# Output of a DFT surrogate (not first-principles results)

When monoclinic NaN2H6Br [C2/c] is calculated with ML-r2SCAN+rVV10, the me* is 0.4 m₀. When orthorhombic AgNa3Te2 [Ibam] is calculated with ML-DFT-r2SCAN, the me* is 0.24 m₀. We ran ML-r2SCAN, without spin-orbit coupling, over all directions on Mg27Cd8GeTe36 [P-4m2] and found that its me* is 0.3 m₀. We ran ML-r2SCAN+rVV10 on triclinic As15H15F3N4O2 [P-1] and found that its me* is 3 m₀. We ran ML-r2SCAN+rVV10 on cubic RbCs7Po4Cl21F3 [Fm-3m] and found that its me* is 0.8 m₀. We ran ML-r2SCAN+rVV10 on RbTlCl2F2 [Cmcm] and found that its me* is 0.6 m₀. When Te2InGaS4 [I-4] is calculated with ML-r2SCAN+rVV10, the me* is 0.5 m₀. When triclinic Co18H22N4O4 [P-1] is calculated with ML-r2SCAN+rVV10, the me* is 4 m₀.